Estimated by a model fitted to DFT

At the ML-DFT (r2SCAN) level, Re migration by the interstitial mechanism in SnO2 (P42/mnm) (rutile, charge +3) shows a migration barrier of 1.72 eV.

According to ML-DFT (r2SCAN), interstitial Ge (Ge_i) diffusion in corundum Al2O3 (+2 charge state) has a migration barrier of 2.51 eV.

According to surrogate DFT (r2SCAN), Zr migration by the vacancy mechanism in TaN (P-6m2) (WC-type, on N's site, paired with a vacancy of N) has a migration barrier of 5.14 eV.

According to surrogate hybrid DFT (HSE06), interstitial Be (Be_i) diffusion in fluorite-type CaF2 (+2 charge state) has a migration barrier of 0.89 eV.